A fitted model's guesses for known or invented materials (not simulated directly)

ML-r²SCAN gives a dilute P solute in elemental tin [No. 141] a heat of solution from its element of 0.60 eV. ML-r2SCAN with HSE06 band edges predicts that MoNi₃ deposited on GaN(000-1) (remark: this method failed a lab check) has an electron barrier of 1.37 eV. ML-r²SCAN predicts that a Ni₂Cu₇Bi(100) slab [No. 129] has a work function of 4.43 eV. ML-r²SCAN gives Gd6Sc3Ge10C2 [Pbcm] a formation energy of -0.79 eV per atom.